Nb5CrAl2 (space group R-3m), (10-10) surface; ML-r²SCAN; work function Φ: 4.09 eV
ordered CaGe0.875Si0.125O3 (space group P-1); ML-HSE; estimated electronic band gap: 4.12 eV
Y2Cu2Pb (space group Cm); ML-r²SCAN; estimated electronic band gap: 0.00 eV
crystalline W3AlN4/a-ZrO2; ML-r²SCAN (remark: a learned potential made the glass; this method failed a lab check); eWF: 4.13 eV
PdIr2 (space group Fm-3m), (331)-oriented surface; ML-r²SCAN; work function Φ: 5.13 eV
junction between PbHf0.75Sn0.25O3 and PbSnO3 grown on KTaO3(001); an ML model of a dielectric-dependent hybrid+SOC (remark: this method failed a lab check); barrier height for holes going from PbHf0.75Sn0.25O3 to PbSnO3: 0.20 eV
Ag4Hg2Br5F (space group P2_12_12_1); ML-r²SCAN; hole effective mass: 2.31 m₀
MoTe2 (space group P-6m2), vanadium-on-Mo substitution; ML-r2SCAN+rVV10 with HSE06 band edges (remark: further charges may be stable); (0/−1) thermodynamic transition level above the valence band edge: 0.36 eV
C20H16Br2 (space group Ibam); ML-HSE; estimated electronic band gap: 3.61 eV
Ru (space group P6_3/mmc), dilute Sc impurity; ML-r²SCAN; ΔH_sol (elemental solute reference): -0.11 eV
platinum containing dissolved cobalt at 600 kelvin; ML-r²SCAN; free energy change per solute atom on segregation from the bulk to grain boundaries: 0.05 eV
Y12Co6Te (space group Im-3), (110)-oriented surface; ML-r²SCAN; work function Φ: 3.27 eV
Cu3Mg2SbO6 (space group R-3c), (11-20)-oriented surface; ML-r²SCAN; IP: 4.90 eV
SiV2O4 (space group P-1); ML-r²SCAN; formation energy per atom: -2.58 eV/atom
crystalline MoVN2/a-HfSiO4; ML-r²SCAN (remark: a learned potential made the glass); unrelaxed interfacial separation energy per unit area: 1.11 J/m^2
crystalline ScTa/a-HfO2, interfacial oxygen 4.5 nm⁻²; ML-r²SCAN (remark: a learned potential made the glass); unrelaxed interfacial separation energy per unit area: 3.83 J/m^2
LuPdSn (space group P-62m), (11-21) surface; ML-r²SCAN; adsorption energy E_ads of H at the r2SCAN level: -0.61 eV
tetragonal Hf3Te2 (001) contact on tetragonal MgF2 (100); ML-r2SCAN+rVV10 with HSE06 band edges (remark: this method failed a lab check); Schottky barrier to the conduction band: 2.37 eV
ZrV2O6 (space group Pnma); ML-r2SCAN+U (remark: without LO-TO splitting); highest phonon wavenumber at q = 0 (without LO–TO splitting): 839 cm^-1
Fe7CoPb4O24 (space group C222_1), lead–iron anti-site defect pair, charge: 0; ML-r²SCAN; energy required to interchange two atoms on nearby lattice sites: 0.80 eV
a-Si0.5Hf0.23P0.14B0.13O2.005; ML-r2SCAN+rVV10 (remark: a learned potential made the glass); energy of formation from the elements: -2.98 eV/atom
Sr2Al12Ni2Ge3Pt7 (space group P6/mmm); ML-r²SCAN; incompressibility: 121 GPa
junction between Al0.75Ga0.25P0.625Sb0.375 and In0.125Al0.875As0.3125P0.6875 grown on In0.25Ga0.75As(001); ML-HSE06+SOC (remark: this method failed a lab check); barrier height for electrons going from Al0.75Ga0.25P0.625Sb0.375 to In0.125Al0.875As0.3125P0.6875: -0.22 eV
Ba4RhZr3 (space group P-3m1), (0001)-oriented surface; ML-r²SCAN; surface formation energy: 0.23 J/m^2
junction between InAlP (In content 68.75%) and GaAsSb (Sb content 93.75%) grown on In0.8125Al0.1875P(001); ML-HSE06+SOC (remark: this method failed a lab check); barrier height for electrons going from In0.6875Al0.3125P to GaAs0.0625Sb0.9375: 0.05 eV
Hf3Ta2B6 (space group Immm); ML-r²SCAN; estimated electronic band gap: 0.00 eV
YScTe6 (space group Amm2); ML-r2SCAN+rVV10; incompressibility: 44.9 GPa
Y2Sc11Cu4Te6S4 (space group P63mc); ML-r²SCAN; G-modulus: 46.2 GPa
Dy3S2Cl5 (space group Pnma); ML-r²SCAN; static relative permittivity: 12.4
amorphous silicon titanium yttrium oxynitride (Ti/(Si+Ti+Y) = 0.38, Y/(Si+Ti+Y) = 0.04, N/(N+O) = 0.1); ML-r²SCAN (remark: a learned potential made the glass); estimated Eg including tail states: 2.51 eV
Ba8In8O19 (space group Cm), Cl-on-O substitution (Cl_O); ML-HSE (remark: further charges may be stable); (+1/0) thermodynamic transition level above the valence band edge: 2.18 eV
Lu2MgS4 (space group P-1), temperature: 300; ML-r²SCAN; isotopically pure average lattice thermal conductivity at 300 K (r2SCAN, BTE): 4.2 W m⁻¹ K⁻¹